In₀.₈₁₂₅Ga₀.₁₈₇₅As₀.₃₇₅P₀.₆₂₅/MgSSe (Se fraction 0.75) heterostructure (substrate: InP(001)) | ML-HSE06 + spin-orbit coupling (remark: this method failed a lab check) | ΔEc (MgS₀.₂₅Se₀.₇₅ relative to In₀.₈₁₂₅Ga₀.₁₈₇₅As₀.₃₇₅P₀.₆₂₅): 0.94 eV